compound  symmetry  system  functional  remark  result
LiHf9AsN2  I4/mmm  -  ML-r²SCAN  -  plasma frequency 2.71 eV
Li₆O₈Si  Pbcn  Va_Si  ML-r2SCAN with HSE06 band edges  further charges may be stable  E(+/0) - E_VBM 1.29 eV
Au(111) on Mg-ended KMgF3(001) (cubic perovskite structure)  -  -  ML-r2SCAN+rVV10 with HSE06 band edges  -  Φ_Bn 5.48 eV
Ag₉Mg₂Tb  I4₁/amd  (110) surface plane  ML-GGA-PBEsol  -  work function Φ 4.06 eV
Si solute in Co at 400 K  -  -  ML-r²SCAN  -  grain-boundary segregation free energy ΔG_seg -0.31 eV
Al₄S₃  P6₃/m  (0001) surface plane  ML-GGA-PBEsol  -  surface energy σ 0.28 J/m²
Y12Ni6Zn  P63/mmc  -  ML-r²SCAN  -  plasma frequency 1.59 eV
amorphous As₀.₄₇Se₀.₄₁Ga₀.₁₂  -  -  an ML model of a learned potential  -  mass density 4.51 g/cc
Ca₆Cr₄Ge₅  Pnma  -  ML-HSE  -  predicted band gap 0.00 eV
Hf  P63/mmc  dilute Ru solute  ML-r²SCAN  -  solution energy relative to the elemental solute 0.50 eV
CdTe (001) with a SrSi overlayer  -  -  ML-r²SCAN  -  specific interface energy γ_i -1.11 J/m²
GeMn₃Nb₂  P6₃/mmc  -  ML-r²SCAN  -  predicted band gap 0.00 eV